{"compound": "Sr2SnGeN4", "space_group": "#82", "method": "ML-HSE06", "estimated E_gap [eV]": 2.95}